## SnHfBa$_{2}$O$_{6}$ (#225)
ML-r2SCAN results
effective mass of the hole polaron: 5.7 m_e